compound & space group & case & theory & remark & result \\
\hline
LaRh$_2$SnSb & #129 & - & ML-r2SCAN meta-GGA & - & ħω_p 3.73 eV \\
LaInO3 & P63cm & In and La on each other's sites, charge: 0 & ML-r2SCAN meta-GGA & - & defect formation energy E$_{form}$ of a closely spaced antisite pair 1.30 eV \\
bilayer CaI2 & - & - & ML-r2SCAN+rVV10 & this method failed a lab check & separation work 0.163 J m⁻² \\
AgGaTeO & #9 & - & ML-HSE06 hybrid DFT & - & electronic part of the relative permittivity (ε$_{el}$) 6.83 \\
Hf$_3$Sc$_3$V$_4$SbO$_{23}$ & #12 & - & ML-HSE06 hybrid DFT & - & electronic part of the relative permittivity (ε$_{el}$) 3.98 \\
LaAl$_x$Sc$_{1-x}$O$_3$ (x = 0.75)/NaTaO$_3$ heterostructure, strained to SrHfO$_3$ (001) & - & - & an ML model of a dielectric-dependent hybrid with spin–orbit coupling & this method failed a lab check & conduction band offset E$_c$(NaTaO$_3$) − E$_c$(LaAl$_{0.75}$Sc$_{0.25}$O$_3$) -1.84 eV \\
NaMgFeO$_3$ & #15 & - & ML-HSE06 hybrid DFT & - & heat of formation -2.10 eV per atom \\
Pd$_3$Hf/Al$_2$O$_3$ interface & - & - & ML-r2SCAN meta-GGA & a learned potential made the glass & unrelaxed work of adhesion 1.49 J m⁻² \\